Estimates, from a fitted model

Each compound, then its ML-estimated static dielectric constant
Ca2I2O (Ibam): 9
Nd2As3H5O10: 10
NaSrF3: 8
Ba2Ca3Ta4O15: 36
CuMgO2: 12
Lu4Ti(TeO)4: 27
CsAs4O6Cl: 10
GeSeZn (Pca21): 13